Calculated results with some random noise added

At the approximate HSE06 level, the (Al_{Hf} + Mg_{Hf}) complex in o-HfO2 [Pca2_1, no. 29] (remark: the host may rearrange around Al_Hf–Mg_Hf(0); the host may rearrange around Al_Hf–Mg_Hf(-1)) shows a (0/−) CTL above the VBM of 0.82 eV.